Estimates, from a fitted model

For each compound: ML-estimated volume per atom [Å³]; ML-estimated heat of formation [eV/atom]
Gd4GaIr, 26 -0.60
AsBrEu2, 31 -1.9
Y2AlGe2, 21 -0.8
Ag2BeO4Si, 11.2 -2.0
VPbSeS5Cl, 23 -0.56
CoAlCl4, 24 -1.5
Cr16Cs7H12N16O6Pt4, 13.7 -0.8
RbAsS2F2, 23 -1.5
Ba4Nd2Sr2O9, 18.6 -3.2
Ga3S8ScZn2, 20 -1.2
Bi2CsLa2O19P5, 14.1 -2.6
Al2Ca3Cu2F16, 12.5 -3.5
Mo4Na6O21Te2, 14.0 -1.9
AgCaF6, 14.5 -2.2
H6PdRh2C6S2N2, 12.7 -0.04
La6MgCl10, 29 -2.2
F14MgRb3Sc3, 15.3 -3.9
CrNbSi, 14.2 -0.52
Mg3NP, 14.6 -0.9
C10H4I2S3, 16.4 0.23
Na3Eu2ScP2O11, 12.4 -3.1
H5O10P3Tb2, 11.6 -2.3
ErLaS5SmTl, 25 -2.0
B3Fe4Nd2Si5, 13.4 -0.56
orthorhombic Ag2F3O4PS (#64), 14.1 -1.7
monoclinic Au5C6Cl5F5Ga (#4), 19.9 -0.59
F6FeNi, 12.0 -2.3
CuKO3Pr, 15.0 -2.2
Ba5S6Sr, 31 -2.4
BaAuN, 23 -0.55
B2Cl2K2O4Pd, 17.5 -2.0
Mg2Rh3S2, 15.9 -0.8